ML-DFT (r2SCAN) gives EuMgSbF [P4/nmm] (at 300 K) an isotopically pure lattice thermal conductivity of 3.3 W/(m K).
ML-DFT (r2SCAN) gives ordered MgS0.5Se0.5 [R3m] a mean lattice thermal conductivity with one isotope of each element at 300 K by the Boltzmann equation in r2SCAN of 21.0 W/(m K).
ML-DFT (r2SCAN) gives TaNbS3O14 [P-1] a mean lattice thermal conductivity with one isotope of each element at 300 K by the Boltzmann equation in r2SCAN of 1.26 W/(m K).
ML-r2SCAN+U gives perovskite RbVF3 (at 300 K) an isotopically pure lattice thermal conductivity of 4.9 W/(m K).